Crystal; Symmetry; System; Theory; Remark; Result
AsB; F-43m; Cu_As defect, at the defect's most favorable μ limit; ML-r²SCAN with HSE06 band edges; further charges may be stable; formation energy with Fermi level in mid gap 3.08 eV
Ag3SbTe3; R-3; Tm on Ag's site, in the growth that favours it most; ML-r²SCAN with HSE06 band edges; further charges may be stable; formation energy with Fermi level in mid gap 1.68 eV
Cu4Mg2S5Si4Te6; P-1; Te_S defect, at the defect's most favorable μ limit; ML-r²SCAN with HSE06 band edges; further charges may be stable; formation energy with Fermi level in mid gap -0.01 eV
HfMo2O8; P-31c; Sb_Mo defect; an ML model of the study of a defect (r²SCAN+rVV10, against HSE06's band edges); further charges may be stable; defect's formation energy in mid-gap, under the growth that favours it 2.20 eV
Ba2N3V; Cmce; K_Ba defect; an ML model of the study of a defect (r²SCAN, against HSE06's band edges); further charges may be stable; defect's formation energy in mid-gap, under the growth that favours it 0.39 eV
AgZnGaS3; Cc; Fe on Ga's site, in the growth that favours it most; ML-r²SCAN with HSE06 band edges; further charges may be stable; formation energy with Fermi level in mid gap 0.19 eV
GeO5Pb3; P21; F_O defect, at the defect's most favorable μ limit; ML-r²SCAN with HSE06 band edges; further charges may be stable; formation energy with Fermi level in mid gap 0.00 eV
AlGaN2; R3m; F_N defect; an ML model of the study of a defect (r²SCAN, against HSE06's band edges); further charges may be stable; defect's formation energy in mid-gap, under the growth that favours it 2.20 eV
InKO6Te2; Pnma; F_Te defect, at the defect's most favorable μ limit; ML-r²SCAN with HSE06 band edges; further charges may be stable; formation energy with Fermi level in mid gap 2.72 eV
Ag3Cu3P2S8; P1; Cl_i defect; an ML model of the study of a defect (r²SCAN, against HSE06's band edges); further charges may be stable; defect's formation energy in mid-gap, under the growth that favours it 2.10 eV
BaCu2GeSe4; P3121; Gd_Cu defect, at the defect's most favorable μ limit; ML-r²SCAN+rVV10 with HSE06 band edges; further charges may be stable; formation energy with Fermi level in mid gap 2.57 eV
Mg3HgS4; P-43m; N on S's site, in the growth that favours it most; ML-r²SCAN+rVV10 with HSE06 band edges; further charges may be stable; formation energy with Fermi level in mid gap 3.73 eV
Be5S2Te8Zn5; I41/a; S_Te defect, at the defect's most favorable μ limit; ML-r²SCAN with HSE06 band edges; further charges may be stable; formation energy with Fermi level in mid gap 0.22 eV
AgCuGaInTe4; I-4; Va_Cu defect, at the defect's most favorable μ limit; ML-r²SCAN+rVV10 with HSE06 band edges; further charges may be stable; formation energy with Fermi level in mid gap -0.20 eV
O9V2Zn4; P21; Sn_V defect; an ML model of the study of a defect (r²SCAN, against HSE06's band edges, with one trapped carrier's self-interaction removed); further charges may be stable; defect's formation energy in mid-gap, under the growth that favours it 1.72 eV
Ga4SiO8; C2/m; Al on Si's site, in the growth that favours it most; ML-r²SCAN with HSE06 band edges; further charges may be stable; formation energy with Fermi level in mid gap -0.40 eV